Machine-learning estimates, not calculations

## wurtzite ZnO (P63mc), nearest-neighbour configuration of Hf substituting for Zn and a single Mn interstitial
ML-HSE06 results
remark: shallow levels aren't counted
+4/+3 level, VBM-referenced: 0.91 eV

## 2H-MoS2, Nb_Mo-Be_i pair
ML-HSE06 results
remark: shallow levels aren't counted
E_C − ε(+1/0): 0.07 eV

## periclase (magnesium oxide), pair made of Na in an interstitial position and vanadium in an interstitial position
ML-predicted HSE results
remark: shallow levels aren't counted
charge-state transition level (2+/3+) under the CBM: 2.98 eV

## Si2N2O (Cmc21), Fe_Si-In_Si complex
surrogate HSE06 results
remark: shallow levels aren't counted
transition level for 0/-1 relative to the VBM: 1.1 eV